Estimates, from a fitted model

For each compound: ML-estimated band gap [electron volts]; ML-estimated thermal conductivity κ [W/(m K)]; ML-estimated heat of formation [eV/atom]
H6GaClO4 = 6.08 1.94 -1.27
KGeVO$_5$ [Pna2$_1$] = 2.58 2.16 -2.26
MnZr$_{0.92}$Fe$_{0.08}$O$_3$ = 2.91 3.68 -2.99
Ag$_{0.8}$Tl$_{0.2}$In$_2$Se$_3$I = 1.69 0.488 -0.54
La1.92Y0.08Te3O12 = 3.68 2.39 -2.03
KYZnS3 = 3.31 1.94 -1.78
Hf$_6$Li$_3$LaO$_{15}$ = 5.67 2.65 -3.54
Si$_{0.8}$Ge$_{0.2}$BCNH$_3$Cl$_3$ = 4.79 1.57 -0.79
Li$_2$In$_{1.8}$Ga$_{0.2}$SiS$_6$ = 3.62 1.97 -1.04
Bi$_{0.8}$Er$_{0.2}$ClO = 3.26 0.83 -1.77
GeO$_{0.43}$Te$_{0.57}$ = 0.88 1.39 -0.56
Sb$_{0.16}$Bi$_{1.84}$S$_3$ = 1.26 0.72 -0.31
Ca$_3$SbAs = 1.29 1.74 -1.23
Li0.1Na0.9SnAs = 0.69 1.63 -0.37
NaGdTe$_2$O$_6$ = 3.81 1.25 -2.02
Cu$_{0.7125}$Na$_{0.0375}$Ag$_{0.2}$InTe$_2$ = 0.96 1.52 -0.33
Zr$_3$Ba$_4$O$_{10}$ = 4.63 2.79 -3.60
OTl [I4/mcm] = 1.40 1.74 -0.77
Hg$_3$TiYb$_2$S$_8$ = 1.63 0.79 -1.16
TaAg3As4 = 1.00 6.6 -0.08
KYTe2S5.22O0.78 = 1.99 0.91 -0.94
Ce$_4$Si$_{2.99}$Sn$_{0.01}$S$_{12}$ = 2.65 1.25 -1.76
Mo$_{0.9}$W$_{0.1}$S$_2$ = 1.94 72 -0.98
YbMg1.94Ca0.06Bi2 [P-3m1] = 0.23 2.53 -0.63
Y$_{0.5}$Gd$_{0.5}$O$_{0.7}$H$_{1.6}$ = 3.24 2.81 -1.77
C2O2NI0.98Cl0.02 [C2/c] = 4.08 2.80 -0.33
K$_4$Be$_{0.92}$Zn$_{0.08}$P$_2$ = 1.73 1.69 -0.52
Ga$_{1.99}$Sn$_{0.01}$O$_3$ = 4.94 12.7 -2.26
Li$_2$Sr$_{0.99}$Mg$_{0.01}$TiS$_4$ = 2.57 1.82 -1.72
Fe3SiPdPt2O10 = 1.27 5.5 -1.51
Ga$_{1.85}$Cu$_{0.1}$Se$_{2.9}$ = 1.97 2.27 -0.77
Ba$_{0.75}$Pb$_{0.25}$Bi$_2$Se$_6$ = 0.74 0.61 -0.58